Machine-learning estimates, not calculations

compound & method & remark & work of separation [J m⁻²] \\
\hline
bcc V(110) on top of rhombohedral MoS$_{2}$(0001) & ML-r2SCAN+rVV10 & this method failed a lab check: work of separation & 2.19 \\
cubic GaSb(110) on top of rhombohedral RbTmO$_{2}$(10-14) & ML-r2SCAN+rVV10 & - & 0.45 \\
Fm-3m HfN(100) on Cmcm CaSO4(010) & ML-r2SCAN+rVV10 & this method failed a lab check: work of separation & 1.21 \\
fcc Th(111) on top of orthorhombic Co$_{2}$Si(100) & ML-r2SCAN+rVV10 & - & 4.52 \\
cubic YB$_{6}$(111) on top of rhombohedral MgPdF$_{6}$(0001) & ML-r2SCAN+rVV10 & this method failed a lab check: work of separation & 3.8 \\
cubic YP(100) on top of cubic ScSb(100) & ML-r2SCAN+rVV10 & - & 1.64 \\
P6/mmm ScB2(10-11) on Pm-3m TmIn3(110) & ML-r2SCAN+rVV10 & - & 2.24 \\
rhombohedral La$_{4}$Ti$_{3}$O$_{12}$(10-14) on top of tetragonal Cu$_{2}$CdSnS$_{4}$(001) & ML-r2SCAN+rVV10 & - & 0.73 \\
trigonal La$_{2}$O$_{2}$S(01-11) on top of rhombohedral RbTbS$_{2}$(10-11) & ML-r2SCAN+rVV10 & - & 0.76 \\
fcc Pt(111) on top of hexagonal GaS(0001) & ML-r2SCAN+rVV10 & this method failed a lab check: work of separation & 0.8 \\
orthorhombic CaTi$_{2}$O$_{4}$(010) on top of hexagonal AlN(10-10) & ML-r2SCAN+rVV10 & this method failed a lab check: work of separation & 2.42 \\
rhombohedral Bi$_{4}$Se$_{3}$(0001) on top of hexagonal Si$_{3}$N$_{4}$(0001) & ML-r2SCAN+rVV10 & this method failed a lab check: work of separation & 1.2 \\
cubic LaTe(100) on top of cubic SiC$_{2}$N$_{4}$(110) & ML-r2SCAN+rVV10 & this method failed a lab check: work of separation & 0.68 \\
Ir(111) bonded to CrB-structured TaB(101) & ML-r2SCAN+rVV10 & this method has passed no lab check, and failed one on pairs that react & 5.15 \\
tetragonal ZnF$_{2}$(100) on top of hexagonal LaBr$_{3}$(11-20) & ML-r2SCAN+rVV10 & - & 0.26 \\
monoclinic CoGe(001) on top of chalcopyrite CuAlTe$_{2}$(103) & ML-r2SCAN+rVV10 & this method failed a lab check: work of separation & 2.07 \\
tetragonal Sn(110) on top of cuprite Cu$_{2}$O(110) & ML-r2SCAN+rVV10 & this method failed a lab check: work of separation & 1.63 \\
rhombohedral Pt$_{2}$Te$_{3}$(0001) on top of orthorhombic SrCO$_{3}$(001) & ML-r2SCAN+rVV10 & this method failed a lab check: work of separation & 0.27 \\
orthorhombic FeAl$_{3}$Si$_{2}$(100) on top of α-MoB(001) & ML-r2SCAN+rVV10 & - & 3.14 \\
cubic LuPd(100) on top of C49 ZrSi$_{2}$(001) & ML-r2SCAN+rVV10 & - & 3.01 \\
tetragonal Ti$_{5}$Se$_{4}$(100) on top of Td-WTe$_{2}$(001) & ML-r2SCAN+rVV10 & - & 0.32 \\
L12 CuAu$_{3}$(110) on top of cubic ScAl$_{3}$(100) & ML-r2SCAN+rVV10 & - & 3.24 \\
tetragonal NbAs(001) on top of cubic CdSe(110) & ML-r2SCAN+rVV10 & this method failed a lab check: work of separation & 2.11 \\
Pb(111) bonded to BaO-terminated cubic perovskite-structured BaZrO$_{3}$(001) & ML-r2SCAN+rVV10 & this method failed a lab check: a work of adhesion's change between two substrates & 0.56 \\
cubic FeCo(110) on top of cubic Ir(100) & ML-r2SCAN+rVV10 & - & 5.41 \\
Ga(010) bonded to Mo-terminated A15-structured Mo$_{3}$Si(110) & ML-r2SCAN+rVV10 & this method has passed no lab check, and failed one on pairs that react & 4.3 \\
rhombohedral Ni$_{3}$Se$_{2}$(10-11) on top of orthorhombic Ba$_{3}$P$_{4}$(110) & ML-r2SCAN+rVV10 & this method failed a lab check: work of separation & 0.95 \\
tetragonal Pd$_{4}$Se(001) on top of orthorhombic Ba$_{2}$ZnBi$_{2}$(010) & ML-r2SCAN+rVV10 & this method failed a lab check: work of separation & 2.09 \\
Ir(111) bonded to MnP-structured NiGe(210) & ML-r2SCAN+rVV10 & this method has passed no lab check, and failed one on pairs that react & 3.4 \\
rock-salt NdSb(100) on top of cubic LaNi$_{2}$(111) & ML-r2SCAN+rVV10 & - & 1.5 \\
rhombohedral Sr$_{2}$NI(10-14) on top of trigonal SrMg$_{2}$As$_{2}$(10-11) & ML-r2SCAN+rVV10 & - & 0.85 \\
monoclinic Ga$_{2}$Se$_{3}$(010) on top of orthorhombic KAs(001) & ML-r2SCAN+rVV10 & - & 0.77 \\